Machine-learning estimates, not calculations

Task: estimate the surrogate HSE06 result for a single O atom replacing Hf and Ni substituting for Hf side by side in polar orthorhombic HfO2 [Pca21].
Answer: E_B (neutral) 0.85 eV

Task: estimate the surrogate HSE06 result for a chromium interstitial beside an yttrium atom occupying a carbon site in 4H-SiC.
Answer: binding energy, neutral complex from neutral partners 2.04 eV

Q: What does estimated HSE give for Pt on Si's site next to interstitial vanadium (V, which isn't a vacancy) in diamond cubic Si [Fd-3m]?
A: The pair binding energy (neutral defects, positive = bound) is 1.6 eV.

Q: What does ML-estimated HSE06 give for the nearest-neighbour pair of the S_O substitutional defect and the Mo-on-Al substitution in alpha-Al2O3 [R-3c]?
A: The pair binding energy for a Fermi level at mid-gap is 0.6 eV.

Q: What does ML-estimated HSE06 give for Ca on Ga's site next to interstitial N in alpha-GaN?
A: The defect-pair binding energy for Ca_Ga(-1) + N_i(+1) → Ca_Ga–N_i(0) is 0.91 eV.